Compound	Space group	Case	Method	Result
(100)-oriented tetragonal intermetallic Tb9Sc3In2Ga surface	P4/mnc	-	ML-r²SCAN	hydrogen adsorption energy calculated with the r²SCAN functional -1.18 eV
orthorhombic strontium scandium oxide SrSc2O4	Imma	-	ML-r2SCAN+rVV10	effective mass (holes) 2.03 mₑ
Sr2SnTiO5	P2/c	-	ML-r2SCAN+U	effective mass (holes) 1.46 mₑ
cubic nickel aluminum sulfide Ni4AlS4	P-43m	Al–Ni antisite pair, charge: 0	ML-r²SCAN	formation energy of a close antisite pair 1.33 eV